Surrogate-model predictions

Q: What does ML-HSE give for the Na-Sr pair (Na_i–Sr_Hf) in hafnium zirconium oxide (HfZrO4) in Pc (an ordered alloy) (remark: shallow levels aren't counted)?
A: The (1+/1-) defect level above the top of the valence band is 1.09 eV.

Q: What does ML-estimated HSE give for the Sr-Al pair (Sr_Hf–Al_Hf) in monoclinic HfO2 in P2_1/c (remark: shallow levels aren't counted)?
A: The acceptor ionization energy (0/1-) is 0.8 eV.

Task: estimate the estimated HSE result for a vacancy of N next to interstitial O in wurtzite GaN in P63mc (remark: shallow levels aren't counted).
Answer: (1+/1-) defect level above the top of the valence band 2.08 eV

Q: What does estimated HSE give for the Sc-Cr pair (Sc_Si–Cr_Si) in 4H-CSi (remark: shallow levels aren't counted)?
A: The (1+/0) defect level above the top of the valence band is 0.54 eV.